Surrogate-model predictions

We ran surrogate HSE06 on interstitial Ni next to interstitial O in monoclinic ZrO2 (space group P21/c) (remark: shallow levels aren't counted) and found that its ε(0/-1) referenced to the valence band edge is 2.76 eV.

We ran surrogate HSE06 on the first-neighbour pair formed by P at a site normally held by Mg and the Ca-on-Mg substitution in rock-salt MgO (remark: shallow levels aren't counted) and found that its -2/-3 level relative to the VBM is 6.4 eV.

We ran ML-estimated HSE06 on Ca on Si's site next to P on Si's site in quartz (SiO2) (space group P3221) (remark: shallow levels aren't counted) and found that its energy of the +2/+1 transition below the conduction band bottom is 7.27 eV.

We ran ML-HSE06 on La substituting for Zr as a nearest neighbour of Ga on the Si sublattice in ZrSiO4 (space group I41/amd) and found that its binding energy (positive if they attract) (Ga_Si(+1) + La_Zr(0) → Ga_Si–La_Zr(+1)) is 0.25 eV.

We ran ML-predicted HSE06 on the K interstitial with an extra Ni atom between lattice sites as its nearest neighbour in bixbyite Y2O3 and found that its binding energy (positive if they attract) (Fermi level at the conduction band's bottom) is 0.34 eV.

When a complex of B replacing a Si atom and P replacing a Si atom in zinc-blende SiGe (an ordered alloy) is calculated with estimated HSE06, the charge-conserving binding energy for B_Si(-1) + P_Si(+1) → B_Si–P_Si(0) is 0.28 eV.

When a nearest-neighbor pair of Mn substituting for Ga and substitutional In on the Ga sublattice in zinc-blende GaAs (space group F-43m) is calculated with ML-HSE06, the binding energy of the -1 complex is 0.03 eV.

We ran estimated r2SCAN on substitutional Zn on the Ti sublattice diffusing with a Ti vacancy carrying total charge -6 in TiO2 (space group I41/amd) (anatase) and found that its activation energy for migration is 2.07 eV.

When diffusing C interstitials in the -1 charge state in Ge (space group Fd-3m) (diamond-cubic) is calculated with ML-r2SCAN, the rate-limiting migration barrier is 0.48 eV.

When a Be interstitial paired with interstitial H in bulk 2H-WSe2 is calculated with estimated HSE06, the pair binding energy at total charge +1 is 0.95 eV.

We ran ML-predicted HSE06 on He migration by the interstitial mechanism in AlN (space group P63mc) (wurtzite, charge +2) and found that its long-range migration barrier is 1.96 eV.

We ran ML-r2SCAN on migration of interstitial iron in LaAlO3 (space group R-3c) (rhombohedral, charge +1) and found that its hopping barrier for long-range diffusion is 1.88 eV.